According to ML-r2SCAN+rVV10, bilayer MgAs2O4 (remark: this method failed a lab check) has a work of separation W_sep of 0.310 J/m2.

According to ML-r2SCAN+rVV10, bilayer Nb3SeCl7 (remark: this method failed a lab check) has a work of separation W_sep of 0.240 J/m2.